Machine-learning estimates, not calculations

We ran ML-predicted r2SCAN+rVV10 on a cubic Mo$_{3}$Al$_{2}$C(110)/cubic Ta$_{3}$Al$_{2}$C(110) stack and found that its interface separation energy is 5.84 J/m2. We ran ML-predicted r2SCAN+rVV10 on a cubic MgAg(110)/cubic AlP(100) stack (remark: this method failed a lab check: work of separation) and found that its interface separation energy is 1.34 J/m2.